Values estimated by a neural network for materials that may not exist.

[ML-r2SCAN+U and HSE06] NiNb2O6 [R-3c]: ε∞ = 5.4
[ML-r2SCAN] ZnNi₂Y₂ [Immm, #71]: bulk elastic modulus = 94 GPa
[ML-r2SCAN] YZr₂As₂In₃ [Amm2, #38]: plasma frequency = 3.2 eV
[ML-r2SCAN+rVV10] ScHgAsSe [R3m, #160]: estimated bandgap energy = 0.5 eV
[ML-r2SCAN with HSE06 band edges] HfCo on SiGe(110) (remark: this method failed a lab check): ΦBn = 0.6 eV
[ML-r2SCAN] amorphous Si62Al32B6 oxide (remark: a learned potential made the glass): total dielectric constant (electronic + ionic) = 4.7
[ML-r2SCAN+rVV10] a-(Nb₂O₅)₀.₃₇₄(TiO₂)₀.₄₁₂(Ta₂O₅)₀.₁₅₃(ZrO₂)₀.₀₆₁ (remark: a learned potential made the glass): mass per unit volume = 5.0 g/cm3
[ML-r2SCAN+rVV10] a-(HfO₂)₀.₆₃₁(TiO₂)₀.₂₉₉(Ta₂O₅)₀.₀₇ (remark: a learned potential made the glass): tensile modulus = 135 GPa
[ML-r2SCAN+rVV10] UBr₂Cl [Cmcm, #63]: electron effective mass m* = 1.0 m₀
[ML-r2SCAN] Mn₃Al₁₂Ge₄Au [P1, #1]: bulk elastic modulus = 88 GPa
[ML-r2SCAN] a-(ZrO₂)₀.₈₈₇(WO₃)₀.₀₈₂(La₂O₃)₀.₀₃₁ (remark: a learned potential made the glass): total dielectric constant (electronic + ionic) = 23
[ML-HSE06] CaAs [P-62m, #189], H in an interstitial position (Hᵢ) (remark: further charges may be stable): charge-state transition level (0/-1) referenced to the VBM = 0.0 eV
[ML-HSEsol] ZnIn4Se7 [C2]: static dielectric constant ε0 = 10
[an ML model of a learned potential] a-As₈Te₁₃Se₇₉ (at.%): density (d) = 4.4 g/cm3
[ML-r2SCAN] a-(SiO₂)₀.₆₃₆(SrO)₀.₂₆₇(TiO₂)₀.₀₇₂(Ta₂O₅)₀.₀₂₆ (remark: a learned potential made the glass): form. energy = -3.1 eV/atom
[ML-HSE06] CsPrO2 [P63/mmc] (remark: 4f levels left out): estimated bandgap energy = 4.2 eV
[ML-r2SCAN+rVV10 with HSE06 band edges] ZrO₂(001) [P4₂/nmc]/BN(110) [F-43m] heterostructure: band offset VBM(ZrO₂) − VBM(BN) = -1.9 eV
[ML-HSE06 with spin–orbit coupling] MgSe₀.₀₆₂₅S₀.₉₃₇₅/GaAs interface (substrate: InP(001)) (remark: this method failed a lab check): band offset VBM(MgS₀.₉₃₇₅Se₀.₀₆₂₅) − VBM(GaAs) = -2.2 eV
[ML-r2SCAN] In₄MgSr [I-4, #82]: plasma frequency = 3.6 eV
[ML-r2SCANh] Fe₂GeO₅ [P-1, #2]: static dielectric constant ε0 = 14
[ML-r2SCAN+rVV10] CdF₂(110) [Fm-3m]/MoTe₂(001) [P2₁/m] (remark: this method failed a lab check): work of separation W_sep = 0.4 J/m2
[ML-r2SCAN] Ag₂CaBa [Pmma, #51]: plasma frequency = 3.6 eV
[ML-r2SCAN+rVV10 with HSE06 band edges] Ga₂AsP(100) [P-4m2] [zincblende (110)]/KLaTe₂(0001) [R-3m] heterostructure: band offset VBM(Ga₂AsP) − VBM(KLaTe₂) = -1.3 eV
[ML-r2SCAN] Cu₂Si(PO₄)(OH)₃·2H₂O [P2₁/c, #14]: heat of formation = -1.5 eV/atom
[ML-r2SCAN+rVV10] a-(HfO₂)₀.₇₁₂(La₂O₃)₀.₁₃(ZrO₂)₀.₁₅₈ (remark: a learned potential made the glass): mass per unit volume = 8.1 g/cm3
[ML-r2SCAN with HSE06 band edges] Al₄Y₂Sr₆O₁₅ [C2, #5], Pd at the Al position (Pd_Al) (remark: further charges may be stable): charge-state transition level (0/-1) referenced to the VBM = 2.9 eV
[ML-r2SCAN] a-HfO₂–TiO₂ (87 mol% HfO₂, 13 mol% TiO₂) (remark: a learned potential made the glass): total dielectric constant (electronic + ionic) = 20
[ML-r2SCAN+rVV10] PrCd(110) [Pm-3m]/KBiS₂(10-14) [R-3m] (remark: this method failed a lab check): work of separation W_sep = 1.4 J/m2
[ML-r2SCAN] Be₄Sr₄Si₁₉ [I-43m, #217]: heat of formation = -0.2 eV/atom
[ML-r2SCAN+rVV10] Zr2Hg4CSe2O8 [Cm]: heat of formation = -1.7 eV/atom
[ML-PBEsol] Zr7Ta21TiMo3 [Cm]: shear modulus G = 47 GPa
[ML-r2SCAN] Ta2VCo3 [P4/mmm]: plasma frequency = 3.7 eV